rhombohedral Bi4Po3S3 (space group R3m, rhombohedral), (11-20) surface; ML-r²SCAN+rVV10; ionization potential 4.91 eV